## Y₂SbO₅ (space group P2₁/c), (111̄) surface plane
ML-r2SCAN+rVV10 results
VBM depth below vacuum: 5.52 eV

## monolayer PdS2 on NiSi2(110)
ML-r2SCAN+rVV10 with HSE06 band edges results
remark: this method failed a lab check
Schottky barrier Φ_n: 0.68 eV

## W₂Si (space group Fddd), (001) surface plane
ML-RPBE results
energy of oxygen adsorption with the revised Perdew–Burke–Ernzerhof (RPBE) functional: -1.28 eV

## crystalline WBeC₂/a-ZrO₂ gate stack, interfacial oxygen 2 nm⁻²
ML-r2SCAN meta-GGA results
remark: a learned potential made the glass; this method failed a lab check
eWF: 3.90 eV

## beryllium telluride (BeTe) (space group P6₃mc), C at an interstitial site, growth conditions most conducive to defect formation
ML-r2SCAN with HSE06 band edges results
remark: further charges may be stable
formation energy with the Fermi level at midgap: 4.28 eV

## germanium(IV) selenide (GeSe₂) (space group Fdd2), Sb replacing Se
ML-HSE06 hybrid DFT results
remark: further charges may be stable
trap level E_t − E_v (0/-1): 1.43 eV

## crystalline Au₃Ga/a-ZrO₂ gate stack
ML-r2SCAN meta-GGA results
remark: a learned potential made the glass; this method failed a lab check
eWF: 4.44 eV

## Y₄In₂Te₉O₂₇ (space group Pnma)
ML-r2SCAN meta-GGA results
effective mass of electrons: 1.83 m_e

## amorphous Mg34Ga14Se52
ML-r2SCAN+rVV10 results
remark: a learned potential made the glass
volumetric mass density: 4.05 g/cm³

## orthorhombic CaSnO₃(010)/AlGaAs₂(100) [zincblende (110)] interface
ML-r2SCAN+rVV10 with HSE06 band edges results
valence-band offset (CaSnO₃ minus AlGaAs₂): -2.96 eV

## K6Mn3Br14 (space group P3)
ML-r2SCAN+U+rVV10 results
effective mass of electrons: 13.5 m_e

## Fm-3m NaBr(100) on P-6m2 InSe(0001)
ML-r2SCAN+rVV10 with HSE06 band edges results
valence-band offset (NaBr minus InSe): -1.26 eV

## β-Sc₁.₅Ga₀.₅O₃–β-Ga₂O₃ heterointerface, coherently strained to (010)-oriented β-Ga₂O₃
an ML model of a dielectric-dependent hybrid + SOC results
remark: this method failed a lab check
valence-band offset (β-Sc₁.₅Ga₀.₅O₃ minus β-Ga₂O₃): 0.08 eV

## BiOCl (space group P4/nmm), Se on Cl's site
ML-r2SCAN+rVV10 with HSE06 band edges results
remark: further charges may be stable
trap level E_t − E_v (+1/0): 1.12 eV

## SrW3Te3 (space group P63/m), (21-30) surface
ML-r2SCAN+rVV10 results
electron work function: 3.37 eV

## Pd(111)/Ag₂SO₄(011) Schottky contact
ML-r2SCAN+rVV10 with HSE06 band edges results
remark: this method failed a lab check
Schottky barrier Φ_n: 1.63 eV

## MgZrNi₂ (space group Fm3̄m)
ML-r2SCAN meta-GGA results
compression modulus: 127 GPa

## a-Si₀.₄₉Nb₀.₁₉Ga₀.₁₉Ge₀.₁₃O₂
ML-r2SCAN meta-GGA results
remark: a learned potential made the glass
static dielectric constant: 6.48

## SrGeO₂S (space group Cmcm)
ML-G0W0 with spin-orbit coupling results
estimated E_gap: 5.17 eV

## elemental bismuth (Bi) (space group R3̄m), dilute solid solution of barium
ML-r2SCAN+rVV10 results
E_sol relative to the pure solute element: -1.31 eV

## Sr₇MgPd₈Te₈O₄₈ (space group P312)
ML-r2SCANh results
formation energy: -1.47 eV/atom

## In₀.₆₂₅Al₀.₃₇₅As₀.₅₆₂₅P₀.₄₃₇₅–AlAs heterointerface, coherently strained to (001)-oriented GaSb
ML-HSE06 + SOC results
remark: this method failed a lab check
valence-band offset (In₀.₆₂₅Al₀.₃₇₅As₀.₅₆₂₅P₀.₄₃₇₅ minus AlAs): 0.02 eV

## FeO₄ (space group C2/c)
ML-r2SCAN+rVV10 results
effective mass of electrons: 8.4 m_e

## Sr₃Au₃Si (space group C2/m)
ML-r2SCAN meta-GGA results
ħω_p: 2.67 eV